Rough figures, taken from calculations and perturbed at random.

The table lists the approximate HSE06 energy relative to the main interface site (in place of Ge, in the second atomic layer of Si0.75Ge0.25) for the Si/Si₀.₇₅Ge₀.₂₅(001) heterostructure with Bi replacing an interfacial Ge or Si atom (1.66×10¹⁴ cm⁻²) (remark: the alloy is an ordered stand-in) as about 0.05 eV.
Note that the approximate HSE06 segregation energy (from the interior of AlAs) for Ge in place of Al or Ga at the interface of AlAs on GaAs(001) (1.56×10¹⁴ per cm²) is 0.0 eV.
As for CaSi on 3C-SiC (001) (remark: this method failed its lab check), the electron barrier with approximate r²SCAN with HSE06 band edges comes out at 0.06 eV.
Method: approximate PBE0; property: transition level above valence band (0/-2); structure: a fluorine-for-oxygen substitution neighboring an aluminum-for-hafnium substitution in hafnium oxide (Pca2₁, No. 29); value: 5.74 eV.
The value we adopt for the approximate r²SCAN+rVV10 with HSE06 band edges electron barrier from the lower sheet into the upper of a vertical WSeS/MoSSe heterostructure of monolayers is about -0.16 eV.
With approximate HSE06, the binding energy (positive if they attract) (between neutral defects) for a chlorine-for-sulfur substitution neighboring a chlorine-for-sulfur substitution in zinc blende ZnS (remark: the host may rearrange around Cl_S–Cl_S(0)) is about 0.87 eV.
According to approximate r²SCAN, the migration barrier (along [0 1 1]) for vanadium migration by the vacancy mechanism in TiSi2 (Fddd, C54, on Ti's site, paired with a vacancy of Ti) equals about 4.5 eV.
The approximate HSE06 data give the transition level below conduction band (+1/0) for a gallium-on-arsenic antisite neighboring an arsenic-on-gallium antisite in zinc blende gallium arsenide (F-43m, No. 216) as about 1.59 eV.
